formula	symmetry	case	functional	remark	result
(211) cubic CoNi3 surface	Pm-3m	-	ML-r²SCAN	-	work function 4.61 eV
a-Mg0.8Ga0.2O1.1/GaN stack	-	-	ML-r²SCAN with hybrid band edges	a learned potential made the glass; this method failed a lab check	electron barrier 0.73 eV
GaRhO3	P63/mmc	(0001) surface	ML-r²SCAN	-	surface energy 1.69 J/m²
(001) orthorhombic Ga3Pt2Ba surface	Cmcm	-	ML-PBEsol	-	work function 3.35 eV
tetragonal Fe3Si12Pt	P4mm	-	ML-r²SCAN+U+rVV10	-	shear modulus 68 GPa
1L-SnSe2/NiAl(110)	-	-	ML-r²SCAN+rVV10	-	unrelaxed work of separation 4.49 J/m²
(02-21) rhombohedral Be3CoAl4 surface	R-3m	-	ML-r²SCAN	-	work function 4.36 eV
Ni2O2·H2O	P-1	-	ML-r²SCAN	-	shear modulus 49 GPa
MgB2/In2AsP(001) interface	-	-	ML-r²SCAN	-	interface energy 0.62 J/m²
monoclinic HgBa2O2Cl2	C2/m	-	ML-PBEsol	-	formation energy -2.21 eV per atom
LiRhBi	Amm2	-	ML-PBEsol	-	bulk modulus 82 GPa
trigonal AlRhC	P-3m1	-	ML-r²SCAN	-	bulk modulus 202 GPa
1L-MoSe2/AuIn2(111)	-	-	ML-r²SCAN+rVV10 with HSE06 band edges	this method failed a lab check	electron barrier 0.61 eV
monoclinic CoY4AsTe2	P2/m	-	ML-r²SCAN+rVV10	-	predicted band gap 0.00 eV
BiSbTe3	P2/m	interstitial H	an ML model of the study of a defect (r²SCAN+rVV10, against HSE06's band edges)	further charges may be stable	defect's formation energy in mid-gap, under the growth that favours it 1.64 eV
(101) tetragonal CdScSb2 surface	P4/mmm	-	ML-r²SCAN+rVV10	-	surface energy 0.58 J/m²